Learned estimates of DFT results (not first-principles results)

Crystal; Symmetry; Method; Mean electron effective mass [electron masses]
Cl2Cs5PSe4; Amm2, #38; ML-r²SCAN+rVV10; 1.12
SrHf2O5; Pmmn; ML-r2SCAN meta-GGA; 0.74
FeMgO2; P6_3/mmc, #194; ML-r²SCAN+U; 0.63
Ba5N2Se2; C2/m, #12; ML-r2SCAN meta-GGA; 0.62
La2N3Sc; C2/c, #15; ML-r2SCAN meta-GGA; 0.74
Ba4B8TeO19; Cc; ML-r2SCAN meta-GGA; 2.41
Cl4GdH2Y; P-6m2, #187; ML-r²SCAN+rVV10; 24.6
Cl3F3K2LuNa; C2/c, #15; ML-r²SCAN+U+rVV10; 0.51
ordered Sr0.25Ca0.75S; Cmmm, #65; ML-r2SCAN meta-GGA; 0.43
C12H16CdN2O10; P-1, #2; ML-r²SCAN+rVV10; 7.1
Aurivillius-phase Bi2La2O12Ti3; -; ML-r2SCAN meta-GGA; 0.63
Al4CaHfO12SrTh; Cmm2, #35; ML-r2SCAN meta-GGA; 0.85
Au3O2Rb5; Pbam, #55; ML-r²SCAN+rVV10; 0.69
Rb3Ag3PbCl8; R-3m; ML-r²SCAN+rVV10; 0.63
Cl6GeMnNa2; R3, #146; ML-r²SCAN+U+rVV10; 2.74
O3PbPo; Pna2_1, #33; ML-r²SCAN+rVV10; 0.88
Ag3STe3V; R3m, #160; ML-r²SCAN+rVV10; 4.5
PaSe6Sr2Tl3; C2/m, #12; ML-r²SCAN+rVV10; 16.9
F8NiY2; C2/m, #12; ML-r2SCAN meta-GGA; 19.5
F6TaZn; C2/m, #12; ML-r2SCAN meta-GGA; 8.3
Br18KLi3Rb2Sr6; P2_1, #4; ML-r²SCAN+rVV10; 0.41
Ce2Cs3NaS6; C2/m, #12; ML-r²SCAN+rVV10; 44
AlB2CuO4; P2/m, #10; ML-r2SCAN meta-GGA; 0.75
Ba7BrCl36Cs8Li15; P-4, #81; ML-r²SCAN+rVV10; 0.70